Cs3Sc3ZrSe8 [R-3m]
functional: ML-r²SCAN+SOC
SOC-corrected r2SCAN band gap: 1.17 eV

TiHPO4 [P21/c, #14]
functional: ML-r²SCAN+SOC
SOC-corrected r2SCAN band gap: 2.32 eV

Sn5Zr2O11 [C2/c, #15]
functional: ML-r²SCAN+SOC
SOC-corrected r2SCAN band gap: 2.27 eV

lanthanum cesium indium selenide (La2CsInSe5) [Cmc21, #36]
functional: ML-r²SCAN+SOC
SOC-corrected r2SCAN band gap: 1.65 eV